These calculated values have been blurred a little, so none is exact

4H-SiC, Al on Si's site next to N on C's site / approximate HSE06 / fixed-charge binding energy for Al_Si(-1) + N_C(+1) → Al_Si–N_C(0) 0.75 eV
wurtzite GaN [P63mc], Sn_Ga-V_N complex / approximate HSE06 / complex binding energy, Sn_Ga(+1) + v_N(0) → Sn_Ga–v_N(+1) 1.31 eV
cubic GaAs, nearest-neighbour pair of one Zn atom in place of a host Ga atom and one As atom in place of a host Ga atom / approximate HSE06 / binding energy (Fermi level at the conduction band's bottom) 0.05 eV
α-quartz SiO2, vacancy on the Si site beside Zr replacing a Si atom / approximate HSE06 (remark: Zr_Si–v_Si can rearrange into a lower defect) / stabilization energy of the pair in Zr_Si(0) + v_Si(-1) → Zr_Si–v_Si(-1) 4.17 eV